amorphous Si70Au18P12 oxide / ML-r2SCAN+rVV10 (remark: a learned potential made the glass) / density: 3.15 g/cm³
Ir7Y3Zn2 (I4/mmm, No. 139) / ML-r²SCAN / shear modulus: 74 GPa
F15Li3Rb2Te5 (I-42m, No. 121) / ML-r²SCAN (remark: without LO-TO splitting) / highest zone-center phonon frequency: 600 cm-1
BaSrSn2O4 (P-1) / ML-r²SCAN / shear modulus: 20.6 GPa